Machine-learning estimates, not calculations

According to ML-estimated r²SCAN+rVV10, Cu(111) on top of baddeleyite-structured ZrO₂(111) (remark: this method failed a lab check: a work of adhesion's change between two substrates) has a W_sep of 0.99 J/m2. According to ML-estimated r²SCAN+rVV10, Hf(101̄1)/Cu₂CdSnS₄(001) (remark: this method failed a lab check: work of separation) has a W_sep of 3.1 J/m2. At the ML-estimated r²SCAN+rVV10 level, TiIr₃(111)/RbF(100) (remark: this method failed a lab check: work of separation) shows a W_sep of 0.6 J/m2. According to ML-estimated r²SCAN+rVV10, NaMgF₃(010)/BaMg₂As₂(0001) has a W_sep of 0.9 J/m2. According to ML-estimated r²SCAN+rVV10, Ta₂N(0001)/CdZnTe₂(001) [zincblende (100)] (remark: this method failed a lab check: work of separation) has a W_sep of 2.18 J/m2. According to ML-estimated r²SCAN+rVV10, Re(0001) on ZnF2(110) (rutile structure) (remark: this method failed a lab check: a work of adhesion's change between two substrates) has a W_sep of 0.84 J/m2. At the ML-estimated r²SCAN+rVV10 level, Pm-3m NdCd(100) on R-3m NaTmS2(10-14) (remark: this method failed a lab check: work of separation) shows a W_sep of 1.76 J/m2. According to ML-estimated r²SCAN+rVV10, NiTiO₃(0001)/cubic ZnS(111)B has a W_sep of 1.57 J/m2. According to ML-estimated r²SCAN+rVV10, Sc₂C(0001)/Nb₄AlC₃(0001) has a W_sep of 3.37 J/m2. At the ML-estimated r²SCAN+rVV10 level, TiGe₂(010)/Cs₂TeBr₆(111) (remark: this method failed a lab check: work of separation) shows a W_sep of 0.45 J/m2. At the ML-estimated r²SCAN+rVV10 level, TaRu(101)/Nb(110) shows a W_sep of 4.66 J/m2. According to ML-estimated r²SCAN+rVV10, P4/mmm TiAl(110) on Pa-3 PdSb2(100) has a W_sep of 2.08 J/m2. According to ML-estimated r²SCAN+rVV10, PdCu₃(110)/HgPo(110) has a W_sep of 2.33 J/m2. According to ML-estimated r²SCAN+rVV10, ZrRh₃(100)/Sr₃SnO(100) has a W_sep of 2.4 J/m2. According to ML-estimated r²SCAN+rVV10, MnAl(001)/SnO₂(100) (remark: this method failed a lab check: work of separation) has a W_sep of 3.04 J/m2. At the ML-estimated r²SCAN+rVV10 level, Na(110) on top of Ta₂C(011̄2) (remark: this method has passed no lab check, and failed one on pairs that react) shows a W_sep of 1.36 J/m2. According to ML-estimated r²SCAN+rVV10, PtSe₂(0001)/Ni(111) has a W_sep of 1.98 J/m2. At the ML-estimated r²SCAN+rVV10 level, Al(111)/GaS(0001) (remark: this method failed a lab check: work of separation) shows a W_sep of 0.32 J/m2. At the ML-estimated r²SCAN+rVV10 level, α-W(100)/CoGe(100) shows a W_sep of 4.31 J/m2. According to ML-estimated r²SCAN+rVV10, TaS₂(0001)/MgTe(101̄0) (remark: this method failed a lab check: work of separation) has a W_sep of 0.44 J/m2. At the ML-estimated r²SCAN+rVV10 level, Ce(111) on top of Nb₂C(011̄1) (remark: this method has passed no lab check, and failed one on pairs that react) shows a W_sep of 2.96 J/m2. At the ML-estimated r²SCAN+rVV10 level, PdGa(100)/BaO(100) (remark: this method failed a lab check: work of separation) shows a W_sep of 0.89 J/m2. According to ML-estimated r²SCAN+rVV10, ThRh₃(100)/V₂AlC(0001) has a W_sep of 5.66 J/m2. At the ML-estimated r²SCAN+rVV10 level, LaCuO₃(101̄4)/hexagonal GaN(112̄0) (remark: this method failed a lab check: work of separation) shows a W_sep of 1.9 J/m2. According to ML-estimated r²SCAN+rVV10, Pb(001) on top of Nb-terminated Nb₂AlC(0001) (remark: this method has passed no lab check, and failed one on pairs that react) has a W_sep of 2.57 J/m2. According to ML-estimated r²SCAN+rVV10, RuO₂(100)/AgGaTe₂(101) (remark: this method failed a lab check: work of separation) has a W_sep of 0.95 J/m2. At the ML-estimated r²SCAN+rVV10 level, Im-3m Cr(110) on Pm-3m ErMg(110) shows a W_sep of 2.83 J/m2. At the ML-estimated r²SCAN+rVV10 level, Cr₅B₃(112)/CaZnF₄(101) (remark: this method failed a lab check: work of separation) shows a W_sep of 1.86 J/m2. According to ML-estimated r²SCAN+rVV10, Ru(101̄0)/W₂C(101) has a W_sep of 5.17 J/m2. At the ML-estimated r²SCAN+rVV10 level, ThN(100)/K₂Se(110) (remark: this method failed a lab check: work of separation) shows a W_sep of 0.68 J/m2. According to ML-estimated r²SCAN+rVV10, Fd-3m MgCu2(111) on I4/mmm La2BiO2(101) has a W_sep of 1.55 J/m2. At the ML-estimated r²SCAN+rVV10 level, Fd-3m ZrW2(111) on Fm-3m Co2MnSi(111) shows a W_sep of 5.15 J/m2.